Properties predicted by machine learning for possibly hypothetical materials (not simulated directly).

| crystal | symmetry | case | theory | remark | result |
|---|---|---|---|---|---|
| triclinic P11H11N5Se7 | P-1, No. 2 | - | ML-r²SCAN+rVV10 | - | formation energy -0.21 eV/atom |
| orthorhombic Sn2CaO5 | Pbam, No. 55 | - | ML-DFT (r2SCAN) | - | mean linear thermal expansion at 300 K 8.6 ppm/K |
| Zn2Mn(AsO4)2 | P-1 | - | ML-r²SCAN+U | - | hole mass 13.4 m_e |
| non-crystalline AlAsTeS (atomic ratio Al:As:Te:S = 52:18:21:9) | - | - | ML-r²SCAN with HSE06's shift | a learned potential made the glass; this method failed a lab check | estimated Tauc gap 1.69 eV |
| Rh(111) in contact with La2SiO5(−101) (X1 oxyorthosilicate structure) | - | - | ML-r²SCAN+rVV10 with HSE06 band edges | - | electron barrier 3.21 eV |
| (01-12)-oriented rhombohedral OsSr4O6 surface | R-3c, No. 167 | from the bulk band edges | ML-DFT (r2SCAN) | - | ionization potential 1.85 eV |
| triclinic Au2SiS3 | P-1, No. 2 | - | ML-hybrid DFT (HSE06) | - | estimated band gap 2.39 eV |
| (100)-oriented cubic IrSbP surface | P213, No. 198 | - | ML-DFT (r2SCAN) | - | ionization potential 4.99 eV |